Q: What does ML-r2SCAN+rVV10 and r2SCAN give for AsBa7CuS3Se12 (space group Cmce)?
A: The polaron binding energy E_pol (electron) is 42 meV.

Task: estimate the ML-r2SCAN meta-GGA result for Ce2IrZr (space group I-42d).
Answer: Q_LSP (−ε′/ε″) at 633 nm 0.15